Approximate values from a learned model for possibly hypothetical materials (not simulated directly).

compound	theory	remark	valence band step from In0.6875Al0.1875Ga0.125As to In0.25Ga0.75As0.5P0.5 [eV]
In0.25Ga0.75As0.5P0.5/In0.6875Al0.1875Ga0.125As interface on a (001) GaSb substrate	ML-HSE06 with spin–orbit coupling	this method failed a lab check	0.17